Cd2Se3S [Pm, #6] by ML-r2SCAN shifted to the HSE06 gap -> direct absorption onset at α = 1 μm⁻¹ 1.8 eV
ZnxCd1−xSe (x = 0.5)/InP heterojunction on a (001) GaSb substrate by ML-HSE06+SOC -> predicted bandgap of Zn0.5Cd0.5Se 1.4 eV